Neural-network predictions for possibly hypothetical materials (not simulated directly):

crystal	space group	system	theory	remark	result
Sr3La2Zn9Ga4	P-3m1	-	ML-DFT (r2SCAN)	-	E_form -0.38 eV/atom
cubic sodium telluride (111)/tetragonal thulium oxyiodide (001) heterojunction	-	-	ML-r²SCAN+rVV10 with HSE06 band edges	4f levels left out	VBM of Na2Te relative to TmOI 2.35 eV
MgGeTeS6	P-31c	-	ML-r²SCAN+rVV10	-	shear elastic modulus 22.5 GPa
amorphous yttrium germanium titanium oxynitride (Ge/(Y+Ge+Ti) = 0.39, Ti/(Y+Ge+Ti) = 0.04, N/(N+O) = 0.4)	-	-	ML-DFT (r2SCAN)	a learned potential made the glass	predicted band gap Eg including band-tail states 2.86 eV
CdAs2O4	P42/mbc	temperature: 300	ML-DFT (r2SCAN)	-	isotropic average of the lattice thermal conductivity tensor at room temperature without isotopic disorder (phonon Boltzmann equation, r2SCAN meta-GGA) 2.46 W/(m·K)
Ta11W5Pb	P4/nmm	-	ML-DFT (r2SCAN)	without LO-TO splitting	highest Γ-point phonon frequency 218 1/cm
Al2Ge2O7	P-1	-	ML-hybrid DFT (HSE06)	-	predicted band gap 5.25 eV
La2Cu2Te	P-6m2	-	ML-DFT (r2SCAN)	-	compression modulus 63 GPa
K2ZnSnTe4	I-42m	-	ML-r²SCAN+rVV10	-	valence-band hole effective mass 0.71 m_0
La2TiO5	Cmc21	-	ML-DFT (r2SCAN)	-	r2SCAN-calculated ε_inf 4.10
AgFeF5	P-1	-	ML-r²SCAN+U and HSE06	-	static dielectric constant ε0 7.3
amorphous Mo46Mg32La22 oxide	-	-	ML-DFT (r2SCAN)	a learned potential made the glass	static dielectric constant 15.3